trigonal Si3N4(10-10) with a tetragonal CuBSe2(101) overlayer | ML-r²SCAN+rVV10 with HSE06 band edges | VBO (CuBSe2 − Si3N4): 1.5 eV
melilite-type K2CoV2O7, T = 300 K | ML-DFT-r2SCAN | isotopically pure lattice thermal conductivity: 1.0 W/(m·K)
LiBeTiF7 [P2_13, #198] | ML-r²SCAN+U | electron effective mass: 42 mₑ
hexagonal LaGa2(10-11)/tetragonal Hf5Te4(110) interface | ML-r²SCAN+rVV10 (remark: this method failed a lab check) | ideal work of separation: 1.2 J/m²
ZnAlNS [I-4m2, #119], (001) surface plane | ML-DFT-PBEsol | ionization potential: 5.1 eV
cubic TiIr3(110)/tetragonal BaWO4(001) interface | ML-r²SCAN+rVV10 (remark: this method failed a lab check) | ideal work of separation: 1.4 J/m²
calcium uranate (CaUO4) [R-3m, #166] | ML-DFT-r2SCAN (remark: without LO-TO splitting) | highest Γ-point phonon frequency: 683 cm^-1
CdF2·2H2O [C222_1, #20], (110) surface plane | ML-DFT-r2SCAN | surface energy per unit area: 0.4 J/m²
V(110) contact to 1L MoSi2N4 | ML-r²SCAN+rVV10 with HSE06 band edges (remark: this method failed a lab check) | Ec − EF at the interface: 0.1 eV
LaY2Mg3Bi6Pt6 [P-3m1] | ML-r²SCAN+rVV10 | K0: 91 GPa
monolayer MoS2 on ZrSiSe | ML-r²SCAN+rVV10 | work of separation without relaxation: 0.3 J/m²
iridium (Ir) [Fm-3m, #225], isolated Sc solute atom | ML-DFT-r2SCAN | solution energy relative to the elemental solute: -2.4 eV